# Properties predicted by machine learning for possibly hypothetical materials (not first-principles results)

[an ML model of a dielectric-dependent hybrid+SOC] β-Ga0.5Al1.5O3/β-Ga2O3, coherently strained to (010)-oriented β-In0.25Ga1.75O3 (remark: this method failed a lab check): hole barrier from the first layer into the second = -0.1 eV
[ML-r²SCAN] Cu4TiHf2BaS6O3 (P-1, #2): formation energy = -1.8 eV per atom